Surrogate-model predictions

4H-SiC (P63mc), Be on Si's site next to Bi on C's site by ML-HSE06 (remark: shallow levels aren't counted) => transition level below conduction band (0/-1) 1.77 eV
HfZrO4 (Pc), Y on Hf's site next to Zn on Zr's site, an ordered alloy by ML-HSE06 (remark: shallow levels aren't counted) => transition level below conduction band (+1/0) 5.01 eV
orthorhombic HfO2 (Pca21, orthorhombic), beryllium interstitial defect adjacent to a substitutional zirconium impurity at the hafnium site by ML-HSE06 (remark: shallow levels aren't counted) => transition level below conduction band (0/-2) 0.67 eV